Surrogate-model predictions

formula, theory, remark, work of separation [J m-2]
ErSb(100) (Fm-3m) on a W(110) (Pm-3n) substrate, ML-estimated r2SCAN+rVV10, -, 2.66
TaN(100) (Fm-3m) on a CoAl(100) (Pm-3m) substrate, ML-estimated r2SCAN+rVV10, -, 4.19
Pt2B(10-10) (P63/mmc) on a WC(11-20) (P-6m2) substrate, ML-estimated r2SCAN+rVV10, -, 4.76
TiSi2(021) (Cmcm) on a KBr(110) (Fm-3m) substrate, ML-estimated r2SCAN+rVV10, this method failed a lab check: work of separation, 0.3
Cu(111) (Fm-3m) on an YAg(100) (Pm-3m) substrate, ML-estimated r2SCAN+rVV10, -, 2.98
TiAl(101) on a scheelite-structured SrMoO4(001) substrate, ML-estimated r2SCAN+rVV10, this method failed a lab check: a work of adhesion's change between two substrates, 1.39
Ti(10-11) (P63/mmc) on a SrPd5(10-10) (P6/mmm) substrate, ML-estimated r2SCAN+rVV10, -, 5.13
Pnma IrSi(010) on P63mc InN(11-20), ML-estimated r2SCAN+rVV10, this method failed a lab check: work of separation, 3.74
NbAs(101) (I41md) on an AgGaS2(110) (I-42d) substrate, ML-estimated r2SCAN+rVV10, this method failed a lab check: work of separation, 1.73
PdCoO2(0001) (R-3m) on a CaSnO3(01-12) (R-3) substrate, ML-estimated r2SCAN+rVV10, this method failed a lab check: work of separation, 2.19
Zn(0001) on a rhenium trioxide-structured ReO3(110) substrate, ML-estimated r2SCAN+rVV10, "this method has passed no lab check, and failed one on pairs that react", 0.59
Pm-3m NdZn(110) on Pnnm Zr2Se(100), ML-estimated r2SCAN+rVV10, -, 1.68